Rough figures, taken from calculations and perturbed at random

At the approximate HSE06 level, Sc_Zr + V_Zr complex in charge state -5 in ZrO2 (monoclinic) (remark: The guest and the vacancy have formal charges of one sign, so they may repel, and be kept together only by the definition) shows a migration barrier (along [0 0 1]) of 2.42 eV.
According to approximate HSE06, the C_O-F_O pair in polar orthorhombic HfO2 (remark: the host may rearrange around C_O–F_O(+7); C_O–F_O(+7) may not be converged; the host may rearrange around C_O(+6); C_O(+6) may not be converged) has a reaction energy gain for C_O(+6) + F_O(+1) → C_O–F_O(+7) of -1.38 eV.
According to approximate HSE06, a missing Si atom beside a F_O substitution in α-quartz SiO2 (space group P3221) has a transition level above valence band (+1/0) of 2.65 eV.
At the approximate HSE06 level, the Ge_La-Si_La complex in hexagonal La2O3 (space group P-3m1) (remark: some electrons of Ge_La–Si_La(-4) may be the host's own; Ge_La–Si_La(-4) may not be converged; the host may rearrange around Ge_La–Si_La(-4)) shows a fixed-charge binding energy (q = -4) of -0.31 eV.
At the approximate r2SCAN level, Mg in interstitial configuration in the +2 charge state in bulk hexagonal BN shows a long-range migration barrier (within the (0 0 1) plane) of 0.89 eV.
At the approximate HSE06 level, Zr on Ga's site next to a vacancy of O in beta-Ga2O3 shows a fixed-charge binding energy for Zr_Ga(+1) + v_O(0) → Zr_Ga–v_O(+1) of -0.28 eV.
According to approximate HSE06, aluminum on the hafnium site next to carbon substituting for oxygen in HfZrO4 (space group Pc) (an ordered alloy) (remark: the host may rearrange around Al_Hf–C_O(+5); Al_Hf–C_O(+5) may not be converged; the host may rearrange around C_O(+6); C_O(+6) may not be converged) has a complex binding energy, Al_Hf(-1) + C_O(+6) → Al_Hf–C_O(+5) of 3.42 eV.
According to approximate HSE06, a complex of Mg at a site normally held by Zn and a single H interstitial at nearest-neighbour separation in wurtzite ZnO (space group P63mc) has a binding energy (positive if they attract) (between neutral defects) of -0.05 eV.
According to approximate HSE06, Al on Si's site next to B on Si's site in 4H-SiC (space group P63mc) has a binding energy (positive if they attract) (Fermi level at mid-gap) of -0.03 eV.
At the approximate HSE06 level, the first-neighbour pair formed by Sn substituting for In and the N-on-O substitution in crystalline InGaZnO4, with Ga and Zn ordered in rows (remark: N_O–Sn_In(+5) may not be converged; N_O(+4) may not be converged) shows a binding energy for N_O(+4) + Sn_In(+1) → N_O–Sn_In(+5) of -1.41 eV.
At the approximate HSE06 level, the N_O-Y_Zr complex in ZrSiO4 (space group I41/amd) (remark: the host may rearrange around N_O–Y_Zr(+1)) shows an energy of the +1/0 transition above the valence band top of 1.44 eV.
At the approximate HSE06 level, the first-neighbour pair formed by Ag occupying one Cd site and a vacancy left by a missing Te atom in zinc-blende CdTe (space group F-43m) shows a charge-neutral pair binding energy of 1.26 eV.
At the approximate HSE06 level, the interstitial Ni atom, q = +2 in GaN (wurtzite, unpaired electrons: 2) shows a long-range migration barrier (within the (0 0 1) plane) of 1.69 eV.
According to approximate HSE06, a Cr atom at an interstitial site beside In on the Si site in Si-I has a defect-pair binding energy for In_Si(0) + Cr_i(+1) → In_Si–Cr_i(+1) of 0.27 eV.
According to approximate HSE06, P occupying one Se site adjacent to substitutional N on the Se site in 2H-WSe2 (space group P63/mmc) (remark: N_Se–P_Se(-2) has its parts in two layers) has an energy released by the reaction N_Se(-1) + P_Se(-1) → N_Se–P_Se(-2) of -0.23 eV.
At the approximate HSE06 level, a complex of B in place of one Ge atom and an extra, interstitial H atom in diamond-cubic Ge (space group Fd-3m) shows a binding energy of the complex formed via B_Ge(-1) + H_i(+1) → B_Ge–H_i(0) of 0.77 eV.
At the approximate HSE06 level, a complex of a nitrogen atom occupying an oxygen site and the aluminum vacancy in theta-Al2O3 (space group C2/m) (remark: N_O–v_Al can rearrange into a lower defect) shows a 0/-2 ionization level above the VBM of 2.74 eV.
According to approximate HSE06, Si on Al's site next to interstitial N in 2H-AlN has a binding energy (positive if they attract) (Si_Al(+1) + N_i(0) → Si_Al–N_i(+1)) of 0.7 eV.
At the approximate HSE06 level, Ga on the Mg sublattice in the first coordination shell of a single Sc atom replacing Mg in MgO (space group Fm-3m) shows a 0/-1 level relative to the VBM of 6.4 eV.
According to approximate HSE06, the O_F substitutional defect immediately neighbouring a vacancy on the Ca sublattice in CaF2 (space group Fm-3m) (remark: O_F–v_Ca(+1) can rearrange into a lower defect; the host may rearrange around O_F–v_Ca(+1); O_F–v_Ca can rearrange into a lower defect) has a location of ε(+2/+1) above the valence band edge of 0.46 eV.
At the approximate r2SCAN level, Cu atom at an interstitial site carrying total charge +1 in GaSb (space group F-43m) (zinc-blende) shows a migration barrier (in all three dimensions) of 0.32 eV.
According to approximate HSE06, Zr on Sc's site next to a vacancy of O in bixbyite Sc2O3 has a reaction energy gain for Zr_Sc(+1) + v_O(+2) → Zr_Sc–v_O(+3) of -0.82 eV.
At the approximate HSE06 level, a complex of B at a Si site and C in place of one N atom in orthorhombic Si2N2O (remark: B_Si–C_N can rearrange into a lower defect) shows a ε(-1/-2) above the valence band maximum of 4.19 eV.
At the approximate r2SCAN level, the Sb interstitial in the -1 charge state in SnO (tetragonal) shows a long-range migration barrier (within the (0 0 1) plane) of 0.54 eV.
At the approximate HSE06 level, one As atom in place of a host B atom as a nearest neighbour of Si substituting for B in zinc-blende BAs shows a binding energy for As_B(0) + Si_B(+1) + e⁻ → As_B–Si_B(0) of 0.03 eV.
According to approximate HSE06, substitutional Al on the Y site immediately neighbouring substitutional Ge on the Y site in bixbyite Y2O3 (remark: the host may rearrange around Al_Y–Ge_Y(+3)) has a binding energy with the Fermi level at the host's own trapped hole's level of 0.3 eV.
At the approximate HSE06 level, the nearest-neighbour pair of substitutional Zn on the Ga site and a single Zn atom replacing Ga in zinc-blende GaP shows a neutral-state association energy of 0.25 eV.
According to approximate HSE06, the S_C-S_C pair in diamond has a thermodynamic -1/-2 level above the valence band of 5.27 eV.
At the approximate HSE06 level, a nearest-neighbor pair of a F interstitial and C substituting for Si in SiGe, ordered as zinc blende (the real alloy is random) (remark: C_Si–F_i(+1) can rearrange into a lower defect; C_Si(0) can rearrange into a lower defect; F_i(+1) can rearrange into a lower defect; F_i can rearrange into a lower defect) shows a binding energy with the Fermi level at the valence band's top of 0.21 eV.
According to approximate HSE06, an extra H atom between lattice sites with the As vacancy as its nearest neighbour in zinc-blende AlAs has a distance of the +2/0 level below the conduction band of 1.36 eV.
At the approximate HSE06 level, Ag_i, q = +1 in rutile GeO2 shows an energy barrier for diffusion (excluding formation) (along [0 0 1]) of 0.24 eV.
At the approximate r2SCAN level, vacancy-mediated Mo_Ag (V_Ag partner) in Ag (space group Fm-3m) (fcc) shows a kinetic barrier to long-range diffusion (in all three dimensions) of 0.53 eV.